Approximate values from a learned model for real and hypothetical materials (not calculations)

- Zn0.875Cd0.125Se/Si0.25Ge0.75 interface on Si0.9375Ge0.0625(001): ML-HSE06+SOC (remark: this method failed a lab check) band offset VBM(first layer) − VBM(second layer) -1.20 eV
- BaPd(010) (Cmcm) deposited on magnesium boron nitride (10-10) (P63/mmc), lattice match 2: ML-r2SCAN+rVV10 (remark: this method failed a lab check) work of separation 0.82 J/m^2
- antimony nitride in C2: ML-r2SCAN+rVV10 formation energy 0.11 eV atom⁻¹
- In0.375Al0.5625Ga0.0625N/In0.1875Al0.1875Ga0.625N on GaN(0001): ML-HSE06+SOC (remark: this method failed a lab check) band offset VBM(first layer) − VBM(second layer) 0.04 eV